Approximate values from a learned model for real and hypothetical materials (not calculations):

Crystal, Symmetry, Method, Electron band mass [m_e]
BrCl6K2Te2Y, "Pmm2, no. 25", ML-r2SCAN+rVV10, 0.64
silver gold fluoride AgAuF4, "C2/c, no. 15", ML-r²SCAN, 3.9
Cu2MgGeSe4, I-42m, ML-r²SCAN, 0.114
F2GdO2Y, "P-1, no. 2", ML-r²SCAN, 8.6
B6Ca2H4O13, "P21, no. 4", ML-r²SCAN, 0.63
BeO4PbSi, "Cm, no. 8", ML-r²SCAN, 0.80
Tl(CH3)2Br, C2/c, ML-r2SCAN+rVV10, 0.78
rubidium europium bromide Rb2EuBr4, "Pbam, no. 55", ML-r2SCAN+rVV10, 0.42
AsCsH2, "Imm2, no. 44", ML-r2SCAN+rVV10, 0.47
cesium palladium uranium sulfide Cs2Pd3US6, "Fmmm, no. 69", ML-r²SCAN, 1.82
IrO7P2, "P21/c, no. 14", ML-r²SCAN, 8.1
MnO7Se6Si3Y4, "P63mc, no. 186", ML-r²SCAN, 3.2